Surrogate-model predictions:

| compound | symmetry | functional | remark | result |
|---|---|---|---|---|
| SnO2(101)–Hf(0001) interface | - | ML-r2SCAN+rVV10 with HSE06 band edges | - | electron barrier -0.24 eV |
| crystalline Zr3TaC4 deposited on Al2O3, with 7 interfacial O atoms per nm² | - | ML-r2SCAN | a learned potential made the glass | unrelaxed work of separation 1.63 J/m² |
| amorphous Si58Zr33Al9 oxynitride with 50% N | - | ML-r2SCAN+rVV10 | a learned potential made the glass | density 3.83 g/cm³ |
| orthorhombic Sr6NiSi4 | #63 | ML-r2SCAN | - | phonon-limited resistivity at 300 K 137 μΩ cm |